HfFe2Ge [#225], temperature: 300 by ML-r2SCAN+rVV10 => mean κ_lat at 300 K with no phonon–isotope scattering (r2SCAN phonon BTE) 29 W/mK
K3MgFe8O15 [Cm], at 300 K by ML-r2SCAN+U => lattice thermal conductivity without isotope scattering 3 W/mK
PdRb6Ge2S8 [#12], for T = 300 K by ML-r²SCAN => lattice thermal conductivity without isotope scattering 0.6 W/mK
NbLiOI4 [#5], for T = 300 K by ML-r2SCAN+rVV10 => lattice thermal conductivity without isotope scattering 1.9 W/mK
ZnWN2 [P63/mmc], at 300 K by ML-r²SCAN => lattice thermal conductivity without isotope scattering 19 W/mK
ZnAg2F8 [#14], for T = 300 K by ML-r²SCAN => lattice thermal conductivity without isotope scattering 1.6 W/mK
Al2Gd6SiS14 [#143] by ML-r2SCAN+rVV10 => mean κ_lat at 300 K with no phonon–isotope scattering (r2SCAN phonon BTE) 1.8 W/mK
Y4C3 [I-43d], temperature: 300 by ML-r2SCAN+rVV10 => mean κ_lat at 300 K with no phonon–isotope scattering (r2SCAN phonon BTE) 4 W/mK
Sr2GaSbN4 [Pmn21], temperature: 300 by ML-r²SCAN => mean κ_lat at 300 K with no phonon–isotope scattering (r2SCAN phonon BTE) 7 W/mK
Se2Po [C2], at 300 K by ML-r2SCAN+rVV10 => lattice thermal conductivity without isotope scattering 1.9 W/mK
Sr3P2 (strontium phosphide) [#122] by ML-r²SCAN => mean κ_lat at 300 K with no phonon–isotope scattering (r2SCAN phonon BTE) 1.4 W/mK
Mg9Ag6Sb8 [F-43m], at 300 K by ML-r²SCAN => lattice thermal conductivity without isotope scattering 0.8 W/mK
K2LiAl3Si3O12 [Cc], temperature: 300 by ML-r²SCAN => mean κ_lat at 300 K with no phonon–isotope scattering (r2SCAN phonon BTE) 1.7 W/mK
CrVURb2NO11 [#2], for T = 300 K by ML-r²SCAN => lattice thermal conductivity without isotope scattering 0.8 W/mK
scheelite-type OsRbO4, for T = 300 K by ML-r²SCAN => lattice thermal conductivity without isotope scattering 0.8 W/mK
BiSn4Ac4PO18 [#156] by ML-r²SCAN => mean κ_lat at 300 K with no phonon–isotope scattering (r2SCAN phonon BTE) 2.2 W/mK
Sb2OS2 (antimony oxysulfide) [#199], temperature: 300 by ML-r²SCAN => mean κ_lat at 300 K with no phonon–isotope scattering (r2SCAN phonon BTE) 1.1 W/mK
MgGa2Si2As2 [R-3m], temperature: 300 by ML-r²SCAN => mean κ_lat at 300 K with no phonon–isotope scattering (r2SCAN phonon BTE) 10 W/mK
BiNaTe2 [#227], for T = 300 K by ML-r²SCAN => lattice thermal conductivity without isotope scattering 1.0 W/mK
Mg7CdTe8 [#216] by ML-r²SCAN => mean κ_lat at 300 K with no phonon–isotope scattering (r2SCAN phonon BTE) 8 W/mK
BaNaPoBr [#129], for T = 300 K by ML-r²SCAN => lattice thermal conductivity without isotope scattering 1.4 W/mK
NiSiSe3 [C2/m], at 300 K by ML-r2SCAN+rVV10 => lattice thermal conductivity without isotope scattering 11 W/mK
Y4B4O11F2 [C2/c], at 300 K by ML-r²SCAN => lattice thermal conductivity without isotope scattering 2.9 W/mK
HgCdZnMgS4 [#115], temperature: 300 by ML-r2SCAN+rVV10 => mean κ_lat at 300 K with no phonon–isotope scattering (r2SCAN phonon BTE) 2.8 W/mK
Ni2GaAlN2O2 [#15], temperature: 300 by ML-r²SCAN => mean κ_lat at 300 K with no phonon–isotope scattering (r2SCAN phonon BTE) 24 W/mK
Sn3Y2Ca3O12 [#230], for T = 300 K by ML-r²SCAN => lattice thermal conductivity without isotope scattering 1.7 W/mK
SrCd2ZnO4 [Imma], at 300 K by ML-r²SCAN => lattice thermal conductivity without isotope scattering 2.7 W/mK
Ga3YAs4 [#215], for T = 300 K by ML-r2SCAN+rVV10 => lattice thermal conductivity without isotope scattering 6 W/mK
CrAu2LuS4 [#15], for T = 300 K by ML-r²SCAN => lattice thermal conductivity without isotope scattering 3 W/mK
Zn2SiO4 [Fd-3m] by ML-r²SCAN => mean κ_lat at 300 K with no phonon–isotope scattering (r2SCAN phonon BTE) 9 W/mK
Dy2MnS4 [Fd-3m], at 300 K by ML-r2SCAN+rVV10 => lattice thermal conductivity without isotope scattering 6 W/mK
Zn2FeGa3O8 [R-3m], at 300 K by ML-r2SCAN+U => lattice thermal conductivity without isotope scattering 21 W/mK